ML estimates for possibly hypothetical materials (not calculations):

We ran ML-r2SCAN+rVV10 on the cubic Nb3Sn(100)/rock-salt KI(100) interface (remark: this method failed a lab check) and found that its W_sep is 0.63 J m-2.

When amorphous Al0.8Sr0.2O1.4 on GaN is calculated with ML-r2SCAN with hybrid band edges (remark: a learned potential made the glass; this method failed a lab check), the conduction-band offset (insulator minus the semiconductor) is 2.40 eV.

When K2Sr8Te9 (P2/m) is calculated with ML-DFT-r2SCAN, the valence-band hole effective mass is 0.81 m_0.

When Ba6RhPd2 (Pnnm) is calculated with ML-DFT-r2SCAN, the electrical resistivity at 300 K is 64 micro-ohm cm.

We ran ML-DFT-r2SCAN on a neutral Y vacancy in LiYO2 (Pnma) (Y-rich) and found that its formation enthalpy is 13.79 eV.

When a (101) slab of ZrAsS (P4/nmm) is calculated with ML-r2SCAN+rVV10, the specific surface energy is 0.73 J m-2.

When crystalline ScTaC2 on an a-Al2O3 substrate is calculated with ML-DFT-r2SCAN (remark: a learned potential made the glass), the work per unit area to separate the interface without relaxation is 1.67 J m-2.

We ran ML-DFT-HSE06 on RbAg7Br12 (Im-3) and found that its estimated energy gap is 0.00 eV.

When Ni and Pd on each other's sites in TiNiPdIr (Pmmm) (charge: 0) is calculated with ML-DFT-r2SCAN, the ΔE for site exchange of a nearby atom pair is -0.04 eV.

When the yttrium–iridium anti-site defect pair in Y2MgIr3Ge4 (Pm) (charge: 0) is calculated with ML-DFT-r2SCAN, the ΔE for site exchange of a nearby atom pair is 2.94 eV.

We ran ML-DFT-HSE06 on elpasolite Cs2NaGdF6 and found that its estimated energy gap is 8.93 eV.

When In26AlP27 (F-43m) is calculated with ML-r2SCAN+rVV10, the ΔH_f is -0.39 eV per atom.

We ran ML-r2SCAN+rVV10 on amorphous Zn68Cr20In12 oxide (remark: a learned potential made the glass) and found that its E-modulus is 84 GPa.

We ran ML-DFT-HSE06 on a (100) slab of indium monoxide (P41212) (from the bulk band edges) and found that its ionization energy is 6.05 eV.

When the junction between GaAsP (43.75% P) and AlP on GaAs(001) is calculated with ML-HSE06 + SOC (remark: this method failed a lab check), the conduction-band offset (second layer minus the first layer) is -0.58 eV.

We ran ML-r2SCAN+rVV10 on Y4GeSbSe2 (P2/m) and found that its ΔH_f is -1.72 eV per atom.